# ML estimates for known or invented materials

ML-r2SCAN+rVV10 predicts that amorphous Sn40Ga31Zn17S12 oxide (remark: a learned potential made the glass) has a formation energy relative to the pure elements of -1.85 eV per atom.